Learned estimates of DFT results

Ge0.9375Sn0.0625/GaAs0.0625Sb0.9375 on Al0.875Ga0.125As(001)
functional: ML-HSE06 + spin-orbit coupling
remark: this method failed a lab check
VBO (Ge<sub>0.9375</sub>Sn<sub>0.0625</sub> relative to GaAs<sub>0.0625</sub>Sb<sub>0.9375</sub>): -0.32 eV

Sr<sub>12</sub>Ca<sub>2</sub>Mg<sub>8</sub>RhAu<sub>3</sub> in C2/m, monoclinic
functional: ML-r2SCAN
plasma frequency: 2.40 eV

cubic Ir(111) deposited on InSe(0001) [P-6m2], coincidence cell 2
functional: ML-r²SCAN+rVV10 with HSE06 band edges
remark: this method failed a lab check
Schottky barrier to the conduction band: 0.05 eV

In<sub>0.3125</sub>Ga<sub>0.6875</sub>As<sub>0.125</sub>P<sub>0.875</sub>/In<sub>0.5</sub>Ga<sub>0.5</sub>As heterojunction (substrate: GaSb(001))
functional: ML-HSE06 + spin-orbit coupling
remark: this method failed a lab check
VBO (In<sub>0.3125</sub>Ga<sub>0.6875</sub>As<sub>0.125</sub>P<sub>0.875</sub> relative to In<sub>0.5</sub>Ga<sub>0.5</sub>As): -0.07 eV

ZrSnS3 in R-3
functional: ML-r²SCAN and r²SCAN+rVV10
ε<sub>∞</sub>: 10.5

GaNb4P3Te4 in P-42m
functional: ML-r2SCAN
intrinsic resistivity at 300 K: 60 μΩ·cm

cubic ScAl<sub>3</sub>(111) on an orthorhombic Pb<sub>3</sub>O<sub>4</sub>(100) substrate
functional: ML-r²SCAN+rVV10
remark: this method failed a lab check
work per unit area to separate the interface into two free surfaces: 2.94 J/m2

ScCuAuIn in F-43m
functional: ML-r2SCAN
heat of formation: -0.51 eV atom⁻¹

InP/GaAs0.875Sb0.125 on GaAs(001)
functional: ML-HSE06 + spin-orbit coupling
remark: this method failed a lab check
VBO (InP relative to GaAs<sub>0.875</sub>Sb<sub>0.125</sub>): -0.49 eV

K2Ba2InPt4Rh in I-4m2, Pt migration by the vacancy mechanism, path: the easiest
functional: ML-r²SCAN on a learned potential's paths
E<sub>m</sub>: 1.54 eV

ordered V<sub>3</sub>Ga<sub>0.75</sub>Al<sub>0.25</sub> in Pmmm, orthorhombic
functional: ML-r2SCAN
plasma frequency: 2.05 eV

Ag3SrF7 in Cm
functional: ML-r2SCAN
shear modulus G: 15.1 GPa

Bi<sub>4</sub>S<sub>3</sub> in R-3m, rhombohedral
functional: ML-r²SCAN+rVV10
remark: without LO-TO splitting
highest-frequency Γ mode without LO–TO splitting: 235 cm⁻¹

Co<sub>0.36</sub>Fe<sub>0.36</sub>P<sub>0.16</sub>C<sub>0.12</sub> glass
functional: ML-r2SCAN
remark: a learned potential made the glass
formation energy: 0.03 eV atom⁻¹

Nb2CoNiO7 in Pccn
functional: ML-r²SCAN+U
electron effective mass m*: 3.5 m₀

Mg<sub>5</sub>IrPd<sub>4</sub> in P4/mmm, tetragonal
functional: ML-r2SCAN
plasma frequency: 5.46 eV

Ir(111)/SrF<sub>2</sub>(111) (fluorite structure) interface
functional: ML-r²SCAN+rVV10 with HSE06 band edges
Schottky barrier to the conduction band: 4.30 eV

LaCuTeS in P2<sub>1</sub>/c, monoclinic, Mg<sub>La</sub> defect, defect formation energy minimized over growth conditions
functional: ML-r²SCAN with HSE06 band edges
remark: further charges may be stable
formation energy (E<sub>F</sub> = E<sub>g</sub>/2): 1.08 eV

Cu2Be4O5 in C2
functional: ML-r²SCAN+U
incompressibility: 179 GPa

crystalline Nb3HfC4 on amorphous Al2O3 with 7 O/nm² between them
functional: ML-r2SCAN
remark: a learned potential made the glass; this method failed a lab check
effective work function (EWF): 4.46 eV

LaPt<sub>2</sub>ZnGa<sub>2</sub> in P-3m1, trigonal
functional: ML-r2SCAN
shear modulus G: 32.9 GPa

Sc<sub>2</sub>Al<sub>2</sub>C<sub>3</sub> in C2/m, monoclinic
functional: ML-r2SCAN
incompressibility: 154 GPa

Ba<sub>4</sub>Ti<sub>2</sub>Te<sub>2</sub>Se<sub>5</sub> in P4/mbm, tetragonal, neutral V<sub>Se</sub> defect, Se-rich chemical potentials
functional: ML-r2SCAN
defect formation energy: 4.15 eV

amorphous Ta82Mg18 oxide
functional: ML-r2SCAN
remark: a learned potential made the glass
static relative permittivity: 17.6

Tl2Ca3O6 in Pbam
functional: ML-r2SCAN
hole effective mass m<sub>h</sub>*: 1.76 m₀

Mn<sub>3</sub>O (0001) in R-3c, rhombohedral
functional: ML-PBEsol
electron work function: 4.87 eV

La<sub>2</sub>NbIr<sub>4</sub>Sn<sub>3</sub> in P-4m2, tetragonal
functional: ML-r2SCAN
shear modulus G: 38.8 GPa

SiN<sub>2</sub>S<sub>2</sub>O<sub>8</sub>F<sub>6</sub> (100) in C2/m, monoclinic
functional: ML-r2SCAN
surface formation energy: 0.06 J/m2

ZnPtTaO6 in P42nm, (110) surface
functional: ML-r2SCAN
electron work function: 6.93 eV

β-AlGaO3/β-Al0.75In0.5Ga0.75O3 on β-Al0.75Ga1.25O3(−201)
functional: an ML model of a dielectric-dependent hybrid + spin-orbit coupling
remark: this method failed a lab check
CBO (β-Al<sub>0.75</sub>In<sub>0.5</sub>Ga<sub>0.75</sub>O<sub>3</sub> relative to β-AlGaO<sub>3</sub>): -0.77 eV

amorphous silicon scandium tantalum oxynitride (Si<sub>0.75</sub>Sc<sub>0.13</sub>Ta<sub>0.12</sub>O<sub>1.451</sub>N<sub>0.363</sub>)
functional: an ML model of a learned potential
volumetric mass density: 3.26 g/cm3

Ti<sub>2</sub>CoMn<sub>5</sub>B<sub>2</sub> in P4/mbm, tetragonal
functional: ML-r2SCAN
plasma frequency: 2.95 eV